Surrogate-model predictions

crystal; symmetry; case; theory; remark; result
hexagonal La2O3; -; vacancy of O next to interstitial Na; ML-HSE06; -; fixed-charge binding energy (q = +2) -0.03 eV
baddeleyite (ZrO2); -; single Fe interstitial as a nearest neighbour of interstitial F; estimated HSE06; shallow levels aren't counted; charge transition level (+3/+2) below the conduction band minimum 4.55 eV
c-BN; -; C-on-N substitution directly beside substitutional Sr on the B site; surrogate HSE06; shallow levels aren't counted; ε(0/-1) above the valence band maximum 2.28 eV
alpha-quartz SiO2; -; nearest-neighbour pair of the Na_i defect and a single As atom replacing Si; ML-HSE06; -; binding energy (positive if they attract) (between neutral defects) 4.71 eV
monoclinic HfO2; P21/c; Lu on Hf's site next to P on Hf's site; ML-predicted HSE06; shallow levels aren't counted; -2/-4 level relative to the VBM 5.29 eV
anatase TiO2; -; nearest-neighbor pair of substitutional sulfur on the oxygen sublattice and a hafnium atom occupying a titanium site; ML-HSE06; -; reaction energy gain for Hf_Ti(0) + S_O(+8) → Hf_Ti–S_O(+8) -0.08 eV
4H-SiC; -; Au_C-Li_i pair; estimated HSE06; -; binding energy (positive if they attract) (Au_C(0) + Li_i(+1) → Au_C–Li_i(+1)) 0.9 eV
HfZrO4; Pc; Re_Hf-Cu_i pair, an ordered alloy; surrogate HSE06; -; complex binding energy, Re_Hf(-2) + Cu_i(+1) → Re_Hf–Cu_i(-1) 1.12 eV